Machine-learning estimates for materials that may not exist (not simulated directly)

ML-r²SCAN+rVV10 run on Ca(111) on MgB-ended MgB2(10−14) (aluminium diboride structure) (remark: this method failed a lab check) finished: ideal work of separation = 1.73 J m⁻²
ML-r²SCAN+rVV10 with HSE06 band edges run on Rh(111)/corundum-type In₂O₃(0001) finished: n-type SBH = 0.15 eV